These calculated values have been blurred a little, so none is exact.

With exchange and correlation described by approximate DFT-HSE06, the impurity segregation energy (interface minus bulk Al0.5Ga0.5As) for the Be-on-Al or Be-on-Ga substitutional defect at the interface of Al0.5Ga0.5As on (001) GaAs (1.56×10¹⁴ cm⁻²) is -0.16 eV.
The approximate r2SCAN with HSE06 band edges functional places the n-SBH for Lu3Si5 on a Si(001) substrate, with P segregation (remark: this method failed its lab check) at about 0.21 eV.
The approximate r2SCAN+rVV10 with HSE06 band edges functional places the conduction band offset of Ta3N5 with respect to Sb2Te3 for Cmcm Ta3N5(001) on R-3m Sb2Te3(0001) at 1.73 eV.
Based on approximate DFT-HSE06, the ε(−/2−) − E_v for B on Si's site next to N on O's site in HfSiO4 (I41/amd) is estimated at 3.79 eV.
Within approximate DFT-HSE06, the binding energy E_b (energy cost of separating the pair) for neutral pair from neutral constituents for a N–N defect pair (N_Si–N_i) in diamond cubic Si comes to 2.7 eV.
For Si on Ga's site next to Si on Ga's site in zinc-blende GaAs (F-43m), the binding energy E_b (energy cost of separating the pair) for (Si_Ga-Si_Ga)²⁺ formed from Si_Ga⁺ + Si_Ga⁺ at the approximate DFT-r2SCAN level of theory is -0.4 eV.
Within the approximate DFT-HSE06 approximation, the binding energy E_b (energy cost of separating the pair) for Fermi level at the host's own trapped hole's level for a La–vacancy defect pair (LaHf–VO) in HfZrO4 (Pc, compositionally ordered alloy) (remark: the host may rearrange around La_Hf(+2)) takes the value about 0.66 eV.
Approximate DFT-r2SCAN | Au hopping between interstitial positions in SiO2 (P3221, α-quartz, charge state +1) | migration energy barrier along the [0 0 1] direction | about 0.64 eV
Applied to Mn dissolved in Ir at 850 K, approximate DFT-r2SCAN gives the grain boundary segregation energy for the lowest-energy site as about -0.41 eV.
With exchange and correlation described by approximate DFT-HSE06, the metastable E_c − ε(+/0) for F on O's site next to Hf on La's site in hexagonal La2O3 (P-3m1) is about 1.0 eV.
Q: What is the approximate DFT-r2SCAN impurity segregation energy (interface minus bulk In0.5Ga0.5As) for the Si-on-Ga or Si-on-In substitutional defect at the interface of In0.5Ga0.5As on (001) InP (1.43×10¹⁴ cm⁻²) (remark: another sort of site lies lower)? A: about 0.1 eV.
